ML estimates for possibly hypothetical materials.

With ML-r2SCAN, we obtain for TlNpO2(CO3) [P63/mmc] a hole effective mass of 36 m_e.

With ML-r2SCAN+rVV10, we obtain for K2NpTe3 [C2/m] a hole effective mass of 4.5 m_e.

Calculations on LiSeO2F [P21/m] with ML-r2SCAN yield a hole effective mass of 2.02 m_e.

With ML-r2SCAN+rVV10, we obtain for Cu4ZrTe4 [P2] a hole effective mass of 0.71 m_e.